Approximate values from a learned model for materials that may not exist

At the ML-r2SCAN meta-GGA level, a BePd/a-ZrO$_2$ stack, with 7 interfacial O atoms per nm² (remark: a learned potential made the glass; this method failed a lab check) shows an effective gate work function φ$_m$,eff of 4.39 eV. According to ML-r2SCAN meta-GGA, crystalline Nb3Pd on amorphous HfO2 with 4.5 O/nm² between them (remark: a learned potential made the glass; this method failed a lab check) has an effective gate work function φ$_m$,eff of 4.03 eV. At the ML-r2SCAN meta-GGA level, a crystalline Mo$_3$Ni/a-Al$_2$O$_3$ stack (remark: a learned potential made the glass; this method failed a lab check) shows an effective gate work function φ$_m$,eff of 4.28 eV. At the ML-r2SCAN meta-GGA level, a TiPb/a-SiO$_2$ stack (remark: a learned potential made the glass; this method failed a lab check) shows an effective gate work function φ$_m$,eff of 4.14 eV. According to ML-r2SCAN meta-GGA, a HfPd/a-Al$_2$O$_3$ stack, with 7 interfacial O atoms per nm² (remark: a learned potential made the glass; this method failed a lab check) has an effective gate work function φ$_m$,eff of 4.15 eV. At the ML-r2SCAN meta-GGA level, a PbMo/a-HfO$_2$ stack (remark: a learned potential made the glass; this method failed a lab check) shows an effective gate work function φ$_m$,eff of 4.15 eV. At the ML-r2SCAN meta-GGA level, an Au$_3$Ta/a-SiO$_2$ stack (remark: a learned potential made the glass; this method failed a lab check) shows an effective gate work function φ$_m$,eff of 4.48 eV. According to ML-r2SCAN meta-GGA, a crystalline RuTiC$_2$/a-HfO$_2$ stack, with 7 interfacial O atoms per nm² (remark: a learned potential made the glass; this method failed a lab check) has an effective gate work function φ$_m$,eff of 4.33 eV. According to ML-r2SCAN meta-GGA, a W$_3$Mn/a-ZrO$_2$ stack (remark: a learned potential made the glass; this method failed a lab check) has an effective gate work function φ$_m$,eff of 4.07 eV. At the ML-r2SCAN meta-GGA level, a crystalline RuV/a-ZrO$_2$ stack (remark: a learned potential made the glass; this method failed a lab check) shows an effective gate work function φ$_m$,eff of 4.05 eV. According to ML-r2SCAN meta-GGA, a crystalline CuRh/a-ZrO$_2$ stack (remark: a learned potential made the glass; this method failed a lab check) has an effective gate work function φ$_m$,eff of 4.70 eV. According to ML-r2SCAN meta-GGA, a crystalline Pb$_3$ScC$_4$/a-ZrO$_2$ stack, with 4.5 interfacial O atoms per nm² (remark: a learned potential made the glass; this method failed a lab check) has an effective gate work function φ$_m$,eff of 3.94 eV. At the ML-r2SCAN meta-GGA level, an Ir$_3$Mo/a-HfO$_2$ stack (remark: a learned potential made the glass; this method failed a lab check) shows an effective gate work function φ$_m$,eff of 4.52 eV. According to ML-r2SCAN meta-GGA, largely disordered Cu3Ir on amorphous HfO2 with 4.5 O/nm² between them (remark: a learned potential made the glass; this method failed a lab check) has an effective gate work function φ$_m$,eff of 5.49 eV. According to ML-r2SCAN meta-GGA, a SbTi/a-HfO$_2$ stack (remark: a learned potential made the glass; this method failed a lab check) has an effective gate work function φ$_m$,eff of 3.83 eV. At the ML-r2SCAN meta-GGA level, a crystalline Al$_3$ScN$_4$/a-HfSiO$_4$ stack, with 7 interfacial O atoms per nm² (remark: a learned potential made the glass; this method failed a lab check) shows an effective gate work function φ$_m$,eff of 4.73 eV. At the ML-r2SCAN meta-GGA level, crystalline W3AlN4 on amorphous ZrO2 (remark: a learned potential made the glass; this method failed a lab check) shows an effective gate work function φ$_m$,eff of 4.13 eV. At the ML-r2SCAN meta-GGA level, a Ti$_3$Fe/a-HfO$_2$ stack (remark: a learned potential made the glass; this method failed a lab check) shows an effective gate work function φ$_m$,eff of 3.54 eV. At the ML-r2SCAN meta-GGA level, WSi on amorphous SiO2 (remark: a learned potential made the glass; this method failed a lab check) shows an effective gate work function φ$_m$,eff of 4.37 eV. At the ML-r2SCAN meta-GGA level, a crystalline Ti$_3$MoN$_4$/a-HfSiO$_4$ stack, with 2 interfacial O atoms per nm² (remark: a learned potential made the glass; this method failed a lab check) shows an effective gate work function φ$_m$,eff of 4.77 eV. According to ML-r2SCAN meta-GGA, an AlNb/a-HfO$_2$ stack (remark: a learned potential made the glass; this method failed a lab check) has an effective gate work function φ$_m$,eff of 3.59 eV. At the ML-r2SCAN meta-GGA level, a Sb$_3$Ag/a-HfO$_2$ stack (remark: a learned potential made the glass; this method failed a lab check) shows an effective gate work function φ$_m$,eff of 4.56 eV. At the ML-r2SCAN meta-GGA level, a largely disordered La$_3$Al/a-ZrO$_2$ stack (remark: a learned potential made the glass; this method failed a lab check) shows an effective gate work function φ$_m$,eff of 3.52 eV. According to ML-r2SCAN meta-GGA, a crystalline W$_3$Ir/a-ZrO$_2$ stack (remark: a learned potential made the glass; this method failed a lab check) has an effective gate work function φ$_m$,eff of 4.17 eV. At the ML-r2SCAN meta-GGA level, largely disordered LuY on amorphous HfO2 with 4.5 O/nm² between them (remark: a learned potential made the glass; this method failed a lab check) shows an effective gate work function φ$_m$,eff of 3.36 eV. At the ML-r2SCAN meta-GGA level, a crystalline RuVN$_2$/a-Al$_2$O$_3$ stack (remark: a learned potential made the glass; this method failed a lab check) shows an effective gate work function φ$_m$,eff of 4.06 eV. According to ML-r2SCAN meta-GGA, an InZr/a-HfSiO$_4$ stack (remark: a learned potential made the glass; this method failed a lab check) has an effective gate work function φ$_m$,eff of 4.08 eV. At the ML-r2SCAN meta-GGA level, crystalline BeC on amorphous ZrO2 with 7 O/nm² between them (remark: a learned potential made the glass; this method failed a lab check) shows an effective gate work function φ$_m$,eff of 3.93 eV. According to ML-r2SCAN meta-GGA, a Bi$_3$Pd/a-ZrO$_2$ stack (remark: a learned potential made the glass; this method failed a lab check) has an effective gate work function φ$_m$,eff of 4.35 eV. According to ML-r2SCAN meta-GGA, a crystalline Tl/a-Al$_2$O$_3$ stack, with 2 interfacial O atoms per nm² (remark: a learned potential made the glass; this method failed a lab check) has an effective gate work function φ$_m$,eff of 4.56 eV. According to ML-r2SCAN meta-GGA, crystalline BaTa on amorphous Al2O3 with 2 O/nm² between them (remark: a learned potential made the glass; this method failed a lab check) has an effective gate work function φ$_m$,eff of 3.00 eV. At the ML-r2SCAN meta-GGA level, an Y$_3$Pt/a-Al$_2$O$_3$ stack (remark: a learned potential made the glass; this method failed a lab check) shows an effective gate work function φ$_m$,eff of 3.38 eV.